Estimates for ideal, clean interfaces

## cubic Laves phase PrPt2 (110) deposited on α-V3S (100)
estimated r2SCAN+rVV10 results
work of separation per unit area: 3.42 J/m2